Surrogate-model predictions

According to ML-predicted r²SCAN+rVV10, a NiAl(110) coating on B-terminated ReB$_{2}$(0001) (remark: this method has passed no lab check, and failed one on pairs that react) has a work of separation of 2.7 J/m².
At the ML-predicted r²SCAN+rVV10 level, a CoSi$_{2}$(111)/cubic GaN(100) junction (remark: this method failed a lab check: work of separation) shows a work of separation of 3.8 J/m².
At the ML-predicted r²SCAN+rVV10 level, Pm-3m PaIr3(110) on P4/nmm LaCuOSe(102) (remark: this method failed a lab check: work of separation) shows a work of separation of 2.1 J/m².
According to ML-predicted r²SCAN+rVV10, a Ru(10-11)/CaGeN$_{2}$(110) junction (remark: this method failed a lab check: work of separation) has a work of separation of 2.5 J/m².